Estimates for ideal, clean interfaces

## Bi₂SiO₅(100) (Cmc2₁) on CaTiO₃(010) (Pnma)
ML-estimated r2SCAN+rVV10 results
work of separation: 1.7 J/m²

## LiOH(001) (P4/nmm) on GaN(101̄0) (P6₃mc)
ML-estimated r2SCAN+rVV10 results
work of separation: 0.8 J/m²